Within ML-r2SCAN meta-GGA, SrBa2F6 (P63mc) is found to have a static dielectric constant of 8.8.
SrBi2ZrO6 (R3) was studied in ML-r2SCAN meta-GGA, where its static dielectric constant equals 31.5.
Within ML-r2SCAN meta-GGA, VO(NO4) (P4/n) is found to have a static dielectric constant of 9.8.
Within ML-r2SCAN meta-GGA, Be2HfF8 (Pnnm) is found to have a static dielectric constant of 5.38.
Within ML-r2SCAN0, Ba2HfO4 (I4/mmm) is found to have a static dielectric constant of 25.6.
K2NaScF6 (Fm-3m) was studied in ML-r2SCAN and r2SCAN+rVV10, where its static dielectric constant equals 7.9.
Within ML-r2SCAN, with HSE06's ε∞, Ni3VO6 (Cmc21) is found to have a static dielectric constant of 12.8.
Within ML-r2SCAN meta-GGA, Ba2ScAlS5 (Cmc21) is found to have a static dielectric constant of 12.5.